1. IrSb3 (110) [Im-3] covered by Ta (110) [Im-3m]: ML-r2SCAN+rVV10 with HSE06 band edges (remark: this method failed a lab check) n-type Schottky barrier height 0.72 eV
2. ZrS3 (001) [P2_1/m] covered by Cu3Au (110) [Pm-3m]: ML-r2SCAN+rVV10 with HSE06 band edges (remark: this method failed a lab check) n-type Schottky barrier height 0.26 eV
3. MgPdF6 (21-3-2) [R-3] covered by Ti3AlC2 (0001) [P6_3/mmc]: ML-r2SCAN+rVV10 with HSE06 band edges (remark: this method failed a lab check) n-type Schottky barrier height 1.02 eV
4. YTaO4 (001) [P2/c] covered by HfIr3 (110) [Pm-3m]: ML-r2SCAN+rVV10 with HSE06 band edges (remark: this method failed a lab check) n-type Schottky barrier height 1.58 eV